Formula & Functional & Remark & Density ρ [g cm⁻³] \\
\hline
amorphous Fe81B10Co6Zr3 & ML-r2SCAN meta-GGA & a learned potential made the glass & 7.5 \\
Ni59Fe17B16Ga8 metallic glass & ML-r2SCAN meta-GGA & a learned potential made the glass & 8.2 \\
a-TiO2-SrO-GeO2 (24 mol% SrO and 12 mol% GeO2, balance TiO2) & ML-r2SCAN+rVV10 & a learned potential made the glass & 4.1 \\
a-ZrO2-BaO-Al2O3 (22.8 mol% BaO and 8.7 mol% Al2O3, balance ZrO2) & ML-r2SCAN+rVV10 & a learned potential made the glass & 5.1 \\
amorphous La60Nb35Si5 oxide & ML-r2SCAN+rVV10 & a learned potential made the glass & 5.6 \\
a-In0.75Sn0.16Zn0.09O1.535 & ML-r2SCAN+rVV10 & a learned potential made the glass & 6.8 \\
amorphous Ge57Se22Te21 & ML-r2SCAN+rVV10 & a learned potential made the glass & 5.2 \\
amorphous Ti41La39Nb20 oxide & ML-r2SCAN+rVV10 & a learned potential made the glass & 5.2 \\
a-WO3-TeO2-GeO2 (29 mol% TeO2 and 27 mol% GeO2, balance WO3) & ML-r2SCAN+rVV10 & a learned potential made the glass & 5.4 \\
a-Te71Se14Si8Ge7 & ML-r2SCAN+rVV10 & a learned potential made the glass & 5.1 \\
Fe55B34Hf11 metallic glass & ML-r2SCAN meta-GGA & a learned potential made the glass & 8.5 \\
a-MgO-SnO2-ZnO (25 mol% SnO2 and 21 mol% ZnO, balance MgO) & ML-r2SCAN+rVV10 & a learned potential made the glass & 4.8 \\
a-HfO2-Lu2O3-La2O3-SiO2 (24.5 mol% Lu2O3, 15.4 mol% La2O3 and 9.8 mol% SiO2, balance HfO2) & ML-r2SCAN+rVV10 & a learned potential made the glass & 8.2 \\
a-Si0.7Sr0.14B0.09Zr0.07O0.98N0.55 & ML-r2SCAN+rVV10 & a learned potential made the glass & 3.1 \\
amorphous Si63Ir28P9 oxide & ML-r2SCAN+rVV10 & a learned potential made the glass & 3.7 \\
Co73B14Nb13 metallic glass & ML-r2SCAN meta-GGA & a learned potential made the glass & 8.6 \\
amorphous B43Se27Mg16Al14 oxide & ML-r2SCAN+rVV10 & a learned potential made the glass & 3.1 \\
a-Al2O3-HfO2-TiO2-MgO (30.3 mol% TiO2, 21.2 mol% Al2O3 and 12.1 mol% MgO, balance HfO2) & ML-r2SCAN+rVV10 & a learned potential made the glass & 5.6 \\
a-Bi2O3-SiO2 (34.7 mol% SiO2, balance Bi2O3) & ML-r2SCAN+rVV10 & a learned potential made the glass & 7.5 \\
amorphous Sr47Al38Si15 oxynitride with 12% N & ML-r2SCAN+rVV10 & a learned potential made the glass & 3.7 \\
a-La2O3-HfO2-ZrO2 (23.7 mol% HfO2 and 6.8 mol% ZrO2, balance La2O3) & ML-r2SCAN+rVV10 & a learned potential made the glass & 6.6 \\
a-S34As29Sb24Ga13 & ML-r2SCAN+rVV10 & a learned potential made the glass & 4.5 \\
Co88Zr6Fe4P2 metallic glass & ML-r2SCAN meta-GGA & a learned potential made the glass & 8.6 \\
a-Si0.94Ga0.06O0.28N1.13 & ML-r2SCAN+rVV10 & a learned potential made the glass & 3.1 \\
a-SiO2-SnO2-ZnO (44 mol% SnO2 and 8 mol% ZnO, balance SiO2) & ML-r2SCAN+rVV10 & a learned potential made the glass & 4.3 \\
a-Ga56Ge27As17 & ML-r2SCAN+rVV10 & a learned potential made the glass & 5.4 \\
amorphous P2O5-doped SiO2 (2 mol% P2O5) & ML-r2SCAN+rVV10 & a learned potential made the glass & 2.2 \\
a-Al2O3-Nb2O5-HfO2 (34.7 mol% HfO2 and 21.5 mol% Nb2O5, balance Al2O3) & ML-r2SCAN+rVV10 & a learned potential made the glass & 5.2 \\
a-GeO2-Ta2O5 (25.8 mol% Ta2O5, balance GeO2) & ML-r2SCAN+rVV10 & a learned potential made the glass & 5.4 \\
a-ZnO-Al2O3-WO3 (23.5 mol% Al2O3 and 19.8 mol% WO3, balance ZnO) & ML-r2SCAN+rVV10 & a learned potential made the glass & 5.1 \\
amorphous Sb17Ge6Te77 & ML-r2SCAN+rVV10 & a learned potential made the glass & 5.8 \\
amorphous Hf54Al46 oxide & ML-r2SCAN+rVV10 & a learned potential made the glass & 7.1 \\